# ML estimates for known or invented materials (not calculations)

Formula, Space group, Case, Functional, Ionisation energy [eV]
BiIn2S4, P4/nnc, "(110) surface, from the bulk band edges", ML-DFT-HSE06, 5.83
(001)-oriented SrHfN2 surface, "I41/amd, no. 141", from the bulk band edges, ML-DFT-r2SCAN, 2.76
(001)-oriented Ga4SnAs2Te surface, "I-42m, no. 121", from the bulk band edges, ML-DFT-HSE06, 4.77
(120)-oriented Y2ZnPdO5 surface, "I41, no. 80", from the bulk band edges, ML-DFT-HSE06, 5.75
(100)-oriented TlAg2YS4 surface, "I-42m, no. 121", from the bulk band edges, ML-DFT-r2SCAN, 5.90
(01-12)-oriented BaZr(AlO3)2 surface, "R-3c, no. 167", from the bulk band edges, ML-DFT-HSE06, 6.77
(01-12)-oriented Cs2RbAl3F12 surface, "R-3m, no. 166", from the bulk band edges, ML-DFT-r2SCAN, 8.61
(110)-oriented LiAlSi2As4 surface, "Pmn21, no. 31", from the bulk band edges, ML-DFT-HSE06, 5.06
(010)-oriented CsCdZrF7 surface, "Cmcm, no. 63", from the bulk band edges, ML-DFT-r2SCAN, 7.26
(010)-oriented K4ZnBi2 surface, "C2221, no. 20", from the bulk band edges, ML-r2SCAN+rVV10, 2.47
(31-1)-oriented Li2Y2Cu3F14 surface, "C2/m, no. 12", from the bulk band edges, ML-DFT-r2SCAN, 7.32
(112)-oriented NaS3O8 surface, "C2/m, no. 12", from the bulk band edges, ML-r2SCAN+U, 8.07
C8H22I6N2Sn2, C2/c, "(33-1) surface, from the bulk band edges", ML-DFT-r2SCAN, 5.39
(010)-oriented ordered Sn0.5Ge0.5S2 surface, "Cmmm, no. 65", from the bulk band edges, ML-DFT-HSE06, 7.03
(112)-oriented Ba2Na2MnTe2F15 surface, "Fmm2, no. 42", from the bulk band edges, ML-r2SCAN+U, 6.41
(0001)-oriented Rb5AgP2 surface, "P63/mmc, no. 194", from the bulk band edges, ML-DFT-HSE06, 1.96